These calculated values have been blurred a little, so none is exact.

The table lists the approximate HSE06 with spin–orbit coupling conduction band discontinuity ΔEc (positive if higher in Al0.375Ga0.625Sb) for the CdS1−xTex (x = 0.375)/AlxGa1−xSb (x = 0.375) heterojunction, pseudomorphic on GaSb(110) (remark: this method failed a lab check: barrier for electrons) as 1.05 eV.
Next is Fe on Ga's site next to S on O's site in beta-Ga2O3 (C2/m), where approximate r2SCAN meta-GGA puts the binding energy Eb for Fe_Ga (q = 0) + S_O (q = +2) → (Fe_Ga–S_O) (q = +2) (positive if bound) at about 0.20 eV.
Next is the Cu_Zn-N_O associate in wurtzite ZnO, where approximate HSE06 hybrid DFT puts the binding energy Eb for neutral defects (positive if bound) at about 0.29 eV.
Based on approximate r2SCAN meta-GGA, the free energy of solute segregation to grain boundaries for Tc in the W matrix (T = 400 K) is estimated at about -0.66 eV.
Approximate r2SCAN meta-GGA puts the ΔE (substituting for In in bulk In0.5Ga0.5P, relative to the main interface site) for iron substituted for gallium or indium at the interface between In0.5Ga0.5P and the GaAs(001) substrate (2D concentration of 1.56×10¹⁴ atoms per cm²) at 0.06 eV.
